# Machine-learning estimates for possibly hypothetical materials (not simulated directly)

We ran ML-r²SCAN on the (111) surface of Ca2SnGeTe4 (P2/m) and found that its surface energy is 0.3 J/m².
We ran ML-r²SCAN on the (101) surface of PaO(PO4) (Pnma) and found that its ionization potential is 7.4 eV.
We ran an ML model of a dielectric-dependent hybrid with spin–orbit coupling on the β-In<sub>0.25</sub>Al<sub>0.75</sub>GaO<sub>3</sub>/β-Ga<sub>0.75</sub>Al<sub>1.25</sub>O<sub>3</sub> heterojunction on β-Al<sub>1.25</sub>In<sub>0.25</sub>Ga<sub>0.5</sub>O<sub>3</sub>(001) (remark: this method failed a lab check) and found that its electron barrier from the first layer into the second is 0.7 eV.
When the neutral point defect V<sub>Zn</sub> in Zn<sub>3</sub>MgS<sub>4</sub> (P-43m, no. 215) (μ_Zn at the Zn-rich limit) is calculated with ML-r²SCAN, the formation energy is 4.8 eV.
We ran ML-r2SCAN+rVV10 with HSE06 band edges on the point defect Fe<sub>Mo</sub> in MoTe<sub>2</sub> (R3m, no. 160) (growth conditions most conducive to defect formation) (remark: further charges may be stable) and found that its formation energy with Fermi level in mid gap is 1.2 eV.
We ran ML-r²SCAN on AlCu<sub>4</sub>Pr(10-11) surface (P-3, no. 147) and found that its work function is 3.4 eV.
We ran ML-r²SCAN on Tm-124 (Cu<sub>4</sub>TmBa<sub>2</sub>O<sub>8</sub>) and found that its shear modulus is 55 GPa.
We ran ML-LDA on the (100) surface of Os5Al3 (P4/mmm) and found that its work function is 4.7 eV.
When the ScAl<sub>3</sub>/SiGe(110) contact is calculated with ML-r²SCAN, the interface energy is 0.8 J/m².
We ran ML-r2SCAN+rVV10 with HSE06 band edges on the NiTe<sub>2</sub>–monolayer MoSSe (Se side down) interface (remark: this method failed a lab check) and found that its electron barrier is 1.0 eV.
We ran ML-r²SCAN on amorphous SiO2/HfO2 with an oxide layer of W (remark: a learned potential made the glass; this method failed a lab check; the HfO2 is largely crystalline) and found that its threshold shift is -0.22 V.
We ran ML-r2SCAN+rVV10 with HSE06 band edges on cubic SnF<sub>3</sub>(100) contacted by cubic TiIr<sub>3</sub>(100) (remark: this method failed a lab check) and found that its electron barrier is 1.3 eV.